Properties predicted by machine learning for materials that may not exist (not first-principles results).

When bilayer NbOCl2 is calculated with ML-r²SCAN+rVV10 (remark: this method failed a lab check), the energy per unit area required to separate the layers is 0.218 J m-2.